{"formula": "BiAsO4", "sg": "I-4", "case": "(100) slab", "xc": "ML-r2SCAN+rVV10", "valence band maximum below the vacuum level [eV]": 7.99}
{"formula": "PtTe on 3C-SiC(001)", "xc": "ML-r2SCAN", "interface energy per unit area [J/m^2]": 0.98}
{"formula": "V4Cr3Fe", "sg": "P4/mmm", "xc": "ML-r2SCAN", "bulk resistivity at room temperature [uOhm cm]": 12.9}
{"formula": "cubic PbS(100) grown on tetragonal ScVO4(101)", "xc": "ML-r2SCAN+rVV10 with HSE06 band edges", "valence band discontinuity ΔEv (positive if higher in the film) [eV]": 3.25}
{"formula": "CaCuScSe3", "sg": "P21/m", "case": "(001) slab", "xc": "ML-r2SCAN", "surface energy γ [J/m^2]": 0.46}
{"formula": "Ag3GaSiO5", "sg": "Pna21", "case": "(120) slab", "xc": "ML-r2SCAN+D4", "valence band maximum below the vacuum level [eV]": 5.82}
{"formula": "NbPt2 in contact with BeTe(001)", "xc": "ML-r2SCAN with HSE06 band edges", "remark": "this method failed a lab check", "barrier height ΦBn [eV]": 2.09}
{"formula": "TiSiOF6", "sg": "P-1", "xc": "ML-r2SCAN+rVV10", "valence-band hole effective mass [mₑ]": 15.7}
{"formula": "amorphous Se-Sb-Ge-Ga (8 at.% Sb, 8 at.% Ge and 5 at.% Ga, balance Se)", "xc": "ML-r2SCAN+D3", "remark": "a learned potential made the glass", "ΔEf [eV atom⁻¹]": -0.11}
{"formula": "Ba2V2Fe3O10", "sg": "C2/m", "xc": "ML-r2SCAN+U", "static dielectric constant κ": 16.6}
{"formula": "Ba4Ru2TeO12", "sg": "C2/m", "case": "(001) slab", "xc": "ML-r2SCAN", "surface energy γ [J/m^2]": 0.56}
{"formula": "Sc3MgZn3", "sg": "Cmcm", "xc": "ML-r2SCAN", "intraband plasma frequency [eV]": 3.01}